LuTaO₄ (lutetium tantalate) (#13), point defect Ti(Ta)
functional: an ML model of the study of a defect (r2SCAN, against HSE06's band edges)
remark: further charges may be stable
ΔHf of the defect at EF = E_VBM + Eg/2 in its most favorable growth limit: -0.22 eV

CdSnAs₂ (110) (I-42d)/InGa₃N₄ (010) (Cm) [wurtzite (11-20)]
functional: ML-r2SCAN+rVV10 with HSE06 band edges
VBM of the film relative to the substrate: 1.19 eV

TaSc₂S₆ (#148)
functional: ML-r2SCAN+rVV10
elastic shear modulus: 17.3 GPa

YSn3 on AlGaAs2(001)
functional: ML-r2SCAN with HSE06 band edges
remark: this method failed a lab check
Schottky barrier to the conduction band: 0.67 eV

SnSrCO₅ (#15)
functional: ML-r2SCAN
εs: 12.2

a-Se₀.₅₄S₀.₄₆
functional: ML-r2SCAN+D3
remark: a learned potential made the glass
energy of formation: 0.08 eV atom⁻¹

1L SnS₂ contacted by Cu (100)
functional: ML-r2SCAN+rVV10
unrelaxed work of adhesion: 3.89 J/m²

RuPd₂CoZr₂ (#115)
functional: ML-r2SCAN
bulk modulus B: 172 GPa

Li₂Mg₃Ni₅Ge₃Bi₂ (#129)
functional: ML-r2SCAN
intrinsic resistivity at 300 K: 22.7 μΩ-cm

YMn2Al5V15 (Pm-3m)
functional: ML-r2SCAN
elastic shear modulus: 61 GPa

Hf₃Ge₂ (110) (P4/mbm)/FeS₂ (100) (Pa-3)
functional: ML-r2SCAN+rVV10
remark: this method failed a lab check
work of separation: 3.20 J/m²

antarcticite (CaCl₂·6H₂O)
functional: ML-r2SCAN and r2SCAN+rVV10
εs: 6.40